Task: estimate the ML-DFT-r2SCAN result for Ca2TiC2 (space group P-3m1).
Answer: states at Fermi level 0.353 per eV per atom

Task: estimate the ML-DFT-r2SCAN result for F6MgRu (space group P63mc).
Answer: Curie Weiss temperature -9 K

Task: estimate the ML-DFT-r2SCAN result for the (20-1) NiRh2Se4 surface (space group C2/m).
Answer: tensile surface stress averaged over directions 1.15 N/m

Task: estimate the ML-DFT-r2SCAN result for Ca3V2W (space group P4/mmm).
Answer: permittivity at 633 nm (ε2) 15.5

Task: estimate the ML-r2SCAN + SOC result for ordered Sr0.25Ca0.75Se (space group R-3m).
Answer: r2SCAN gap with the coupling 2.36 eV

Q: What does ML-DFT-r2SCAN give for Ru5Si4Y2 (space group Fmmm)?
A: The longitudinal sound speed is 6.19 km/s.

Task: estimate the ML-DFT-HSE06 result for BaF12V2 (space group C2).
Answer: refractive index 1.519

Q: What does ML-r2SCAN shifted to the HSE06 gap + SOC give for Cs2LaBiS4 (space group P2/m)?
A: The refractive index at 589 nm is 2.80.

Task: estimate the ML-DFT-r2SCAN result for Pt9Sb2Sc (space group P63/mmc).
Answer: daylight through a 10 nm film 13.2 %

Task: estimate the ML-r2SCAN+rVV10 result for La2Pd2Te (space group P4/mbm).
Answer: reflectance (450 nm) 42.3 %

Q: What does ML-r2SCAN+rVV10 give for Ba2F4MnSb3 (space group P-4m2)?
A: The reflectance (550 nm) is 32.1 %.

Q: What does ML-DFT-r2SCAN give for Al6La6NiPdSi4 (space group I4/mmm)?
A: The wavelength (dip in reflectance) is 523 nm.

Q: What does ML-DFT-r2SCAN give for Y6AgZn (space group Pm-3)?
A: The permittivity at 633 nm (ε2) is 17.2.

Task: estimate the ML-DFT-r2SCAN result for Al4Cr2In3Nb3Y4 (space group Amm2).
Answer: reflectance (633 nm) 53.1 %

Q: What does ML-DFT-r2SCAN give for O4ScY (space group P2/m)?
A: The hole Frohlich coupling is 3.7.

Q: What does ML-DFT-r2SCAN give for Al2Ga3RhY3 (space group P-62m)?
A: The volume is 19.9 Å³/atom.